Estimated by a model fitted to DFT

{"formula": "ordered Hf0.5Zr0.5O2", "sg": "Pc, no. 7", "case": "Ta–K defect pair (Ta_Zr–K_Zr), an ordered alloy", "xc": "ML-estimated HSE06", "remark": "shallow levels aren't counted", "(3+/2+) level's depth below the conduction band minimum [eV]": 5.23}